A fitted model's guesses for known or invented materials (not simulated directly).

## RbLaMgSe3 in Cmcm, orthorhombic, for T = 300 K
ML-r²SCAN+rVV10 results
phonon thermal conductivity of the isotopically pure crystal: 1.15 W/mK